At the ML-r2SCAN meta-GGA level, BaIn₃Sn₂ [#12] shows a formation energy of -0.35 eV atom⁻¹.
At the ML-r2SCAN+rVV10 level, Na3V5O14 [P31m] shows a modulus of elasticity in shear of 29.4 GPa.
At the ML-HSE06 hybrid DFT level, Te_Sb in AlSb [#186] (remark: further charges may be stable) shows a (+/0) thermodynamic transition level above the valence band edge of 1.59 eV.
At the ML-r2SCAN+rVV10 level, the Ti(0001)/C54-type TiSi₂(010) interface (remark: this method failed a lab check) shows an interface separation energy of 4.33 J m-2.
According to ML-r2SCAN+rVV10, ReO3-type ScF₃(100) on a monoclinic Cu₆Sn₅(110) substrate (remark: this method failed a lab check) has a work of separation per unit area of 0.47 J m-2.
At the ML-r2SCAN with hybrid band edges level, the amorphous In₀.₇Hf₀.₃O₁.₆₅–GaN interface (remark: a learned potential made the glass; this method failed a lab check) shows a conduction band discontinuity (In₀.₇Hf₀.₃O₁.₆₅ relative to GaN) of -0.80 eV.
According to ML-r2SCAN+rVV10 with HSE06 band edges, a Sb(0001) contact to 1L-WSe₂ (remark: this method failed a lab check) has an n-type Schottky barrier of 0.60 eV.
According to ML-r2SCAN with HSE06's shift, a-Te₀.₄₈As₀.₃₆Se₀.₁₆ (remark: a learned potential made the glass; this method failed a lab check) has a predicted Tauc gap energy E_T of 0.80 eV.
According to ML-HSE06 hybrid DFT, Teᵢ in ordered Cd₀.₇₅Mg₀.₂₅Te [#215] (remark: further charges may be stable) has a (+/0) thermodynamic transition level above the valence band edge of 0.40 eV.
At the ML-r2SCAN meta-GGA level, SbPd₃ [#194] shows a B_0 of 159 GPa.
According to ML-r2SCAN meta-GGA, ZnSi₂O₅ (110) [#66] has an E_surf of 0.95 J m-2.
According to ML-r2SCAN+rVV10 with HSE06 band edges, Ga vacancy in CuGa2SbS2 [I-4m2] (in the growth that favours it most) (remark: further charges may be stable) has a formation energy ΔE_f with the Fermi level at the center of the bandgap of 2.04 eV.
According to ML-r2SCAN+U, YZr₂TaAlFeO₁₂ [#166] has a hole effective mass of 2.18 m_0.
At the ML-r2SCAN meta-GGA level, the calcium–tin anti-site defect pair in CaSn₂O₅ [#55] (charge: 0) shows a formation energy of a close antisite pair of 2.31 eV.
According to ML-r2SCAN+rVV10, tetragonal Nb₄N₅(100) on a cubic LuS(100) substrate (remark: this method failed a lab check) has a work of separation per unit area of 1.88 J m-2.
At the ML-r2SCAN meta-GGA level, the α-FeSi₂/ZnTe(110) interface shows a specific interfacial energy of 1.87 J m-2.
According to ML-r2SCAN+rVV10, a Tl(10-10) contact to 1L-antimonene has an unrelaxed work of separation W_sep of 0.44 J m-2.
According to ML-HSE06 hybrid DFT, PbLa₃O₂ [#139] has a predicted bandgap energy of 0.00 eV.
According to an ML model of a dielectric-dependent hybrid+SOC, BaTiO3/AgSbO3 on NaTa0.25Nb0.75O3(001) (remark: this method failed a lab check) has a valence band step from AgSbO₃ to BaTiO₃ of -0.29 eV.
According to ML-r2SCAN meta-GGA, a-Al₀.₇₃Si₀.₂₃Y₀.₀₄O₁.₆₁ (remark: a learned potential made the glass) has a form. energy of -3.10 eV atom⁻¹.
At the ML-r2SCAN+U+rVV10 level, BiAl2O5 [P21/m] (at 300 K) shows a lattice thermal conductivity κ_pure of isotopically pure material of 7.1 W/(m K).
At the ML-HSE06 hybrid DFT level, La₄PdGe [#59] shows a predicted bandgap energy of 0.00 eV.
According to ML-r2SCAN meta-GGA, TeRu₈Se₈O₇ (011) [#59] has an E_surf of 0.93 J m-2.
According to ML-HSE06+SOC, GaP0.25Sb0.75/Hg0.3125Cd0.6875S0.625Se0.375 on In0.75Al0.25P(001) (remark: this method failed a lab check) has a conduction band step from GaP₀.₂₅Sb₀.₇₅ to Hg₀.₃₁₂₅Cd₀.₆₈₇₅S₀.₆₂₅Se₀.₃₇₅ of -1.08 eV.